ML-r2SCAN, quasi-harmonic to first order gives cubic Ir3CdB [No. 221] a mean linear thermal expansion at 300 K by r2SCAN of 8.1 10⁻⁶/K.

ML-RPBE gives the (041) surface of SrCa2Ni [Cmcm] a surface energy of 0.37 J/m².